Task: estimate the ML-r²SCAN+rVV10 result for W2Si3P6Se (P3m1, #156) (remark: without LO-TO splitting).
Answer: maximum zone-center phonon frequency (no LO-TO splitting) 563 cm⁻¹

Q: What does ML-DFT-r2SCAN give for PdSb2 (Fm-3m, #225) (remark: without LO-TO splitting)?
A: The maximum zone-center phonon frequency (no LO-TO splitting) is 160 cm⁻¹.

Q: What does ML-r²SCAN+U give for Ti3Mn2O8 (C2/m, #12) (remark: without LO-TO splitting)?
A: The maximum zone-center phonon frequency (no LO-TO splitting) is 690 cm⁻¹.

Task: estimate the ML-DFT-r2SCAN result for GdKO2 (R-3m, #166) (remark: without LO-TO splitting).
Answer: maximum zone-center phonon frequency (no LO-TO splitting) 461 cm⁻¹

Q: What does ML-r²SCAN+rVV10 give for C4K7CuNO5 (P21/c) (remark: without LO-TO splitting)?
A: The maximum zone-center phonon frequency (no LO-TO splitting) is 2037 cm⁻¹.

Task: estimate the ML-DFT-r2SCAN result for KCoTe4S10 (C2/c) (remark: without LO-TO splitting).
Answer: maximum zone-center phonon frequency (no LO-TO splitting) 396 cm⁻¹

Q: What does ML-r²SCAN+rVV10 give for C8H10CuN4O6S2 (P-1) (remark: without LO-TO splitting)?
A: The maximum zone-center phonon frequency (no LO-TO splitting) is 3595 cm⁻¹.

Task: estimate the ML-DFT-r2SCAN result for MgLa2O4 (I4/mmm, #139) (remark: without LO-TO splitting).
Answer: maximum zone-center phonon frequency (no LO-TO splitting) 648 cm⁻¹

Task: estimate the ML-r²SCAN+rVV10 result for HgCsI3 (Pna21, #33) (remark: without LO-TO splitting).
Answer: maximum zone-center phonon frequency (no LO-TO splitting) 157 cm⁻¹

Q: What does ML-DFT-r2SCAN give for Ra3Zn3(TeO6)(PO4)2 (P321) (remark: without LO-TO splitting)?
A: The maximum zone-center phonon frequency (no LO-TO splitting) is 1046 cm⁻¹.

Task: estimate the ML-DFT-r2SCAN result for Ba2Sm4Cr2PbO15 (Pmmn) (remark: without LO-TO splitting).
Answer: maximum zone-center phonon frequency (no LO-TO splitting) 892 cm⁻¹

Task: estimate the ML-DFT-r2SCAN result for ScAsO3 (Pnma, #62) (remark: without LO-TO splitting).
Answer: maximum zone-center phonon frequency (no LO-TO splitting) 697 cm⁻¹

Q: What does ML-DFT-r2SCAN give for GeAs2O7 (P-1, #2) (remark: without LO-TO splitting)?
A: The maximum zone-center phonon frequency (no LO-TO splitting) is 995 cm⁻¹.

Task: estimate the ML-DFT-r2SCAN result for Ni3Si (Pm-3m, #221) (remark: without LO-TO splitting).
Answer: maximum zone-center phonon frequency (no LO-TO splitting) 347 cm⁻¹

Task: estimate the ML-DFT-r2SCAN result for AgAl3Ra2Rb2As4S2 (P-3, #147) (remark: without LO-TO splitting).
Answer: maximum zone-center phonon frequency (no LO-TO splitting) 408 cm⁻¹

Q: What does ML-DFT-r2SCAN give for InBeEr3S7 (P63, #173) (remark: without LO-TO splitting)?
A: The maximum zone-center phonon frequency (no LO-TO splitting) is 523 cm⁻¹.